Ba7Nb3O15 (space group P1) by ML-r2SCAN -> ΘD 311 K
IrCuTe (space group Fdd2) by ML-r2SCAN -> ΘD 231 K
Nb5O8 (space group C2/m) by ML-r2SCAN+rVV10 -> ΘD 504 K
IrCo2Ta (space group P4/mmm) by ML-r2SCAN -> ΘD 413 K
NbW2MoS8 (space group Pmm2) by ML-r2SCAN+rVV10 -> ΘD 314 K
Ir3ErN2 (space group P6/mmm) by ML-r2SCAN -> ΘD 388 K
VY4N4 (space group Cm) by ML-r2SCAN -> ΘD 552 K
PdNiIn2As4 (space group Amm2) by ML-r2SCAN -> ΘD 242 K
RhMnZnO4 (space group Imma) by ML-r2SCAN+U -> ΘD 465 K
Nb7Ru6Si8 (space group P6/m) by ML-r2SCAN -> ΘD 507 K
CaBaSO (space group R3m) by ML-r2SCAN+rVV10 -> ΘD 324 K
AgInCaTe2Se (space group Cmcm) by ML-r2SCAN+rVV10 -> ΘD 189 K
Zr3Se4 (space group C2/m) by ML-r2SCAN -> ΘD 303 K
In3Cs7I9Cl5 (space group P21/c) by ML-r2SCAN+rVV10 -> ΘD 112 K
RuSe5 (space group P2/m) by ML-r2SCAN+rVV10 -> ΘD 259 K
Rb2Te9Mo6IrAu2 (space group Cc) by ML-r2SCAN+rVV10 -> ΘD 159 K
SrTi3C2 (space group Imma) by ML-r2SCAN -> ΘD 494 K
Nb4SnGaP2 (space group P-6m2) by ML-r2SCAN -> ΘD 400 K
La3AsP2 (space group I4/mmm) by ML-r2SCAN -> ΘD 318 K
Nb2SnO6 (space group Ccce) by ML-r2SCAN -> ΘD 467 K
NiCs3F7 (space group P4/mbm) by ML-r2SCAN+U -> ΘD 189 K
Ti2CuH2 (space group I4/mmm) by ML-r2SCAN -> ΘD 397 K
HoLu2ScB28 (space group Pmmn) by ML-r2SCAN -> ΘD 845 K
ZrVB2 (space group Pmm2) by ML-r2SCAN -> ΘD 762 K